| Crystal | Symmetry | Method | Elastic shear modulus [GPa] |
|---|---|---|---|
| Zr3Sc9Si4Sb4 | Pm | ML-r²SCAN | 58 |